ML-r²SCAN+rVV10 with HSE06 band edges gives the cubic AgBr(100)/Ca₄In₆O₁₃(100) (I4̄3m) interface a valence offset (film less substrate) of 1.27 eV.